Estimates, from a fitted model

# ML-estimated Debye temperature [K]; ML-estimated formation enthalpy [eV/atom]; ML-estimated volume per atom [Å³]
CdH7C2NBr2O2: 230, -0.69, 12.47
SmOs2: 232, -0.21, 18.29
SrCu2Sb1.8As0.2: 228, -0.52, 22.0
LuIrBi3: 157, -0.43, 25.8
ZnP: 380, -0.30, 17.48
Mn2P4S: 483, -0.50, 15.48
PdRuSb: 256, -0.30, 16.65
Nb5GeB2: 530, -0.65, 14.33
LiNaO: 631, -1.7, 11.00
B2Mo4Se8: 284, -0.58, 18.59
LaK0.05Rb0.95Si: 181, -0.42, 35.7
Mo0.57Re0.43 (Im-3m): 371, 0.01, 15.17
FeV2: 531, -0.12, 12.57
Mn7Sn3: 276, -0.08, 16.27
AlCaPd2: 254, -0.8, 18.39
Sm0.75Y0.25Zn: 247, -0.39, 23.6